Estimated by a model fitted to DFT

rhombohedral GeTe(11-20) on top of CdCN2(01-12) by surrogate r2SCAN+rVV10 => work of separation 0.45 J/m²
MgF2(101)–Ca(001) interface by surrogate r2SCAN+rVV10 (remark: this method failed a lab check: a work of adhesion's change between two substrates) => work of separation 0.64 J/m²
cubic GaN(110) on top of Bi2Te3(0001) by surrogate r2SCAN+rVV10 => work of separation 0.35 J/m²
P63/mmc Zr(0001) on P-62m Pd2Si(11-21) by surrogate r2SCAN+rVV10 => work of separation 3.81 J/m²
CdTe(100) on top of PtO2(110) by surrogate r2SCAN+rVV10 => work of separation 1.7 J/m²
MgSe(100) on top of Ca3Ti2O7(100) by surrogate r2SCAN+rVV10 => work of separation 1.46 J/m²
Cu(111) on top of In2Ge2O7(010) by surrogate r2SCAN+rVV10 (remark: this method failed a lab check: work of separation) => work of separation 1.48 J/m²
CoSi2(111) on top of Rb2TeCl6(111) by surrogate r2SCAN+rVV10 (remark: this method failed a lab check: work of separation) => work of separation 0.35 J/m²
BaI2(100) on top of Bi2SiO5(100) by surrogate r2SCAN+rVV10 => work of separation 0.79 J/m²
W5Si3(100) on top of ZnF2(100) by surrogate r2SCAN+rVV10 (remark: this method failed a lab check: work of separation) => work of separation 1.46 J/m²
Zr3O(0001) on top of NiS(11-20) by surrogate r2SCAN+rVV10 => work of separation 4.04 J/m²
Ta5B6(010) on top of CoPt(001) by surrogate r2SCAN+rVV10 => work of separation 5.84 J/m²
Y2C(10-14) on top of TlInTe2(211) by surrogate r2SCAN+rVV10 (remark: this method failed a lab check: work of separation) => work of separation 1.67 J/m²
ScNi2(110) on top of IrO2(110) by surrogate r2SCAN+rVV10 => work of separation 4.44 J/m²
P63/mmc Re(0001) on Fd-3m C(110) by surrogate r2SCAN+rVV10 (remark: this method failed a lab check: work of separation) => work of separation 5.19 J/m²
PtGe(101) on top of Ni(100) by surrogate r2SCAN+rVV10 => work of separation 3.51 J/m²
Cs2S(100) on top of RbSmO2(10-14) by surrogate r2SCAN+rVV10 => work of separation 0.24 J/m²
Ac(100) on top of TaSi2(0001) by surrogate r2SCAN+rVV10 => work of separation 2.56 J/m²
P63/mcm Hf5Ge3(10-10) on Pm-3m TiIr3(100) by surrogate r2SCAN+rVV10 => work of separation 5.73 J/m²
Ti5Al2C3(0001) on top of Mo(110) by surrogate r2SCAN+rVV10 => work of separation 4.74 J/m²
Pd7Se4(010) on top of Si(111) by surrogate r2SCAN+rVV10 (remark: this method failed a lab check: work of separation) => work of separation 2.63 J/m²
ScPd3(110) on top of Ni3Sn4(100) by surrogate r2SCAN+rVV10 => work of separation 3.11 J/m²
Pnma YCrO3(110) on Fm-3m K2S(111) by surrogate r2SCAN+rVV10 => work of separation 1.13 J/m²
Pm-3m ThTe(110) on Pm-3m Mg3NF3(100) by surrogate r2SCAN+rVV10 (remark: this method failed a lab check: work of separation) => work of separation 0.7 J/m²